ML-r²SCAN gives MgGe2O5(110) [Cmcm] an ionization energy of 7.2 eV. ML-r²SCAN predicts that Nd16C2O23(10-2) [P1] (remark: 4f levels left out) has an ionization energy of 4.4 eV. ML-r2SCAN+rVV10 gives Sr12Zr3As2Se15S6(102) [P-1] an ionization energy of 4.7 eV. ML-r²SCAN predicts that Bi2Si2O7(10-1) [P2_1/c] has an ionization energy of 6.0 eV. ML-r²SCAN gives the (0001) surface of TlOsO3 [P-31c] an ionization energy of 4.5 eV. ML-r²SCAN gives Zr2TiN4(311) [Fd-3m] an ionization energy of 4.2 eV. ML-r2SCAN+rVV10 gives the (001) surface of Cs4TbNd2YTe8 [P2/m] (remark: 4f levels left out) an ionization energy of 1.8 eV. ML-r2SCAN+rVV10 predicts that LiBe2Al2CuSe6(123) [I-4] has an ionization energy of 5.5 eV.